Values estimated by a neural network (not first-principles results):

We ran ML-r²SCAN on Sc8Ga2Fe (P4/mbm) and found that its ωp,max is 1.8 eV.
When orthorhombic Sc₅Hf₃ (Pmm2) is calculated with ML-r²SCAN, the ωp,max is 2.8 eV.
When tetragonal HoAu₂S₂ (P4̄m2) is calculated with ML-r²SCAN, the ωp,max is 4.5 eV.
We ran ML-r²SCAN on tetragonal CeCoGe₃ (I4mm) and found that its ωp,max is 2.9 eV.
We ran ML-r²SCAN on orthorhombic CaLaMg₄Zn₂ (Amm2) and found that its ωp,max is 4.0 eV.
When orthorhombic BaPtAs₂ (Fmm2) is calculated with ML-r²SCAN, the ωp,max is 3.2 eV.
When trigonal Ti₃Au₄Al₂ (P3̄m1) is calculated with ML-r²SCAN, the ωp,max is 3.2 eV.
When hexagonal Sn₄Al₃ (P6/mmm) is calculated with ML-r²SCAN, the ωp,max is 9.5 eV.
We ran ML-r²SCAN on monoclinic Mg₆FePd₂ (P2₁/c) and found that its ωp,max is 3.8 eV.
We ran ML-r²SCAN on Y2NiCo (Amm2) and found that its ωp,max is 2.8 eV.
We ran ML-r²SCAN on UMnCu2 (P4/mmm) and found that its ωp,max is 4.0 eV.
When orthorhombic Ni₄B₃ (Pnma) is calculated with ML-r²SCAN, the ωp,max is 3.1 eV.
We ran ML-r²SCAN on orthorhombic Pd₅AgSn₄ (Immm) and found that its ωp,max is 6.1 eV.
We ran ML-r²SCAN on InPt2Zn4 (P42/mnm) and found that its ωp,max is 6.9 eV.
We ran ML-r²SCAN on tetragonal CaZr₂Fe₉ (P4/mmm) and found that its ωp,max is 3.4 eV.
We ran ML-r²SCAN on orthorhombic Y₆Mg₅Bi (Immm) and found that its ωp,max is 2.6 eV.
We ran ML-r²SCAN on rhombohedral Bi₈AuSe₄S₃ (R3̄m) and found that its ωp,max is 2.8 eV.
We ran ML-r²SCAN on rhombohedral Y₃PdMg₈ (R3m) and found that its ωp,max is 2.9 eV.
When monoclinic Au₂MnRh (Cm) is calculated with ML-r²SCAN, the ωp,max is 4.4 eV.
We ran ML-r²SCAN on BaZn15 (P4/mmm) and found that its ωp,max is 5.3 eV.
We ran ML-r2SCAN+rVV10 on Cs2NaBe14Nb2Pd2 (I-4m2) and found that its ωp,max is 3.2 eV.
When TiScPt6 (P4/mmm) is calculated with ML-r²SCAN, the ωp,max is 3.7 eV.
We ran ML-r²SCAN on triclinic La₄TaGa₂BiPt₄Au₄ (P1̄) and found that its ωp,max is 3.1 eV.
We ran ML-r²SCAN on Sc2Zn2Cu5SnRh2 (P2) and found that its ωp,max is 4.2 eV.
When monoclinic Ti₄Rh₂Ni₃ (C2/m) is calculated with ML-r²SCAN, the ωp,max is 3.0 eV.
We ran ML-r²SCAN on orthorhombic Ca₂Rh₃Ge₅ (Ibam) and found that its ωp,max is 2.9 eV.
We ran ML-r²SCAN on Co2ZnGa (P4/mmm) and found that its ωp,max is 4.1 eV.
We ran ML-r²SCAN on tetragonal Ti₁₁Nb₃Sn₃As₃C₉ (I4̄2m) and found that its ωp,max is 3.4 eV.
We ran ML-r²SCAN on tetragonal Zr₂TiPt (P4/mmm) and found that its ωp,max is 3.5 eV.
When orthorhombic NiCu₃ (Pnma) is calculated with ML-r²SCAN, the ωp,max is 5.7 eV.
When monoclinic Ba₂Au₃Ga₂ (C2/m) is calculated with ML-r²SCAN, the ωp,max is 4.0 eV.
We ran ML-r²SCAN on trigonal La₃GaSi (P3̄1m) and found that its ωp,max is 1.9 eV.